Surrogate-model predictions

film of Ac(100) on Cr$_{5}$B$_{3}$(112) by ML-predicted r2SCAN+rVV10 => work of separation 2.99 J m-2
Pm-3m FeRh(110) on Pm-3m Mg3NF3(100) by ML-predicted r2SCAN+rVV10 (remark: this method failed a lab check: work of separation) => work of separation 1.8 J m-2